Learned estimates of DFT results for known or invented materials:

Q: What does ML-DFT (r2SCAN) give for Mn3Ni2Y8 (Cmmm, orthorhombic)?
A: The unscreened plasma frequency is 1.8 eV.

Task: estimate the ML-DFT (r2SCAN) result for Cu2FTe (Imma, orthorhombic).
Answer: unscreened plasma frequency 3.8 eV